Surrogate-model predictions

Crystal  Theory  Remark  Result
P4/mmm CoPt (101)/I4₁/amd TiO₂ (112) interface  estimated r²SCAN+rVV10  this method failed a lab check: work of separation  work per unit area to separate the interface into two free surfaces 0.8 J/m²
Fd3̄m Ge (111)/R3̄m RbHoO₂ (0001) interface  estimated r²SCAN+rVV10  -  work per unit area to separate the interface into two free surfaces 0.4 J/m²
P2₁/m MoTe₂ (001)/Imm2 Cu₂GeTe₃ (101) interface  estimated r²SCAN+rVV10  -  work per unit area to separate the interface into two free surfaces 0.5 J/m²
Pnma Ni₂Si (001)/P2₁/m Zn₃Mo₂O₉ (001) interface  estimated r²SCAN+rVV10  this method failed a lab check: work of separation  work per unit area to separate the interface into two free surfaces 1.1 J/m²
Pm3̄m LaPb₃ (100)/Pm3̄m LaZn (110) interface  estimated r²SCAN+rVV10  -  work per unit area to separate the interface into two free surfaces 1.6 J/m²
P6₃/m Nb₃Te₄ (101̄0)/P4̄3m Cu₃NbS₄ (100) interface  estimated r²SCAN+rVV10  this method failed a lab check: work of separation  work per unit area to separate the interface into two free surfaces 1.1 J/m²
Ir (001) coating on CaCO₃ (101̄4) (calcite structure)  estimated r²SCAN+rVV10  this method failed a lab check: a work of adhesion's change between two substrates  reversible work per unit area to separate the interface into two free surfaces 0.9 J/m²
R-3m RbDyS2(10-14) on I-42d AgAlTe2(110)  estimated r²SCAN+rVV10  -  work per unit area to separate the interface into two free surfaces 0.6 J/m²